Surrogate-model predictions

formula  theory  remark  work of separation [J m-2]
Fd-3m LuRh2(111) on Fm-3m HfO2(110)  ML-predicted r2SCAN+rVV10  this method failed a lab check: work of separation  2.2
Fm-3m AcH2(110) on Pm-3m NiAl(110)  ML-predicted r2SCAN+rVV10  -  1.8
Fm-3m Cu(110) on R-3m BaTiF6(11-20)  ML-predicted r2SCAN+rVV10  this method failed a lab check: work of separation  0.4
C2/m Pt3Si(10-1) on Pnma CaSnO3(001)  ML-predicted r2SCAN+rVV10  this method failed a lab check: work of separation  1.7
body-centered cubic Mo(110) covered by cubic Laves phase NdMg2(100)  ML-predicted r2SCAN+rVV10  -  2.9
Pmmn Ag3Sn(001) on R-3m NaHF2(11-20)  ML-predicted r2SCAN+rVV10  this method failed a lab check: work of separation  0.3
orthorhombic Ca2SnO4(101) covered by hexagonal Hf5Si3(10-10)  ML-predicted r2SCAN+rVV10  this method failed a lab check: work of separation  2.3
Fd-3m ZrW2(111) on I-42d CuPN2(100)  ML-predicted r2SCAN+rVV10  this method failed a lab check: work of separation  5.3
P4/nmm ZrSiSe(001) on Fm-3m Yb(100)  ML-predicted r2SCAN+rVV10  -  1.8
orthorhombic Y3TaO7(110) covered by orthorhombic CuTe(001)  ML-predicted r2SCAN+rVV10  this method failed a lab check: work of separation  0.4
Cmcm Hf3AlN(010) on I4/mmm WSi2(101)  ML-predicted r2SCAN+rVV10  -  5
tetragonal Fe2B(211) covered by body-centered cubic W(100)  ML-predicted r2SCAN+rVV10  -  5.4
rhombohedral SrCN2(01-12) covered by body-centered cubic Mo(100)  ML-predicted r2SCAN+rVV10  this method failed a lab check: work of separation  1.3
Fm-3m Co2FeAl(111) on F-43m GaAs(111)A  ML-predicted r2SCAN+rVV10  this method failed a lab check: work of separation  3
F-43m BN(110) on Pca21 HfO2(110)  ML-predicted r2SCAN+rVV10  -  2.6
tetragonal CoPt(101) covered by orthorhombic CaAg(010)  ML-predicted r2SCAN+rVV10  -  2.7
tetragonal Cr5B3(001) covered by cubic Nb3Pt(100)  ML-predicted r2SCAN+rVV10  -  5.8
Pm-3m CoGa(110) on Fm-3m Al(100)  ML-predicted r2SCAN+rVV10  -  2.9
rhombohedral NaInS2(10-14) covered by orthorhombic ScGe2(010)  ML-predicted r2SCAN+rVV10  this method failed a lab check: work of separation  1.5
cubic Cu3TaS4(110) covered by orthorhombic GdScO3(100)  ML-predicted r2SCAN+rVV10  -  1
cubic HoTe(100) covered by tetragonal NbTe4(100)  ML-predicted r2SCAN+rVV10  -  0.8
TiO2(112) (I41/amd) covered by tetragonal Hf3Ge(100)  ML-predicted r2SCAN+rVV10  this method failed a lab check: work of separation  2.4
tetragonal Si3Ge(110) [diamond structure (100)] covered by orthorhombic InGaN2(010) [wurtzite (10-10)]  ML-predicted r2SCAN+rVV10  -  2.5
P63/mmc Ru(10-11) on I-43d Th3Sb4(110)  ML-predicted r2SCAN+rVV10  this method failed a lab check: work of separation  3